Rough figures, taken from calculations and perturbed at random

* polar orthorhombic HfO2, nitrogen in place of one oxygen atom paired with a H_i interstitial: approximate HSE06 binding energy at E_F = the conduction band's bottom 0.39 eV
* α-Al2O3, Si on the Al site paired with Ti replacing an Al atom: approximate HSE06 +2/+1 charge-state transition energy above the VBM 3.53 eV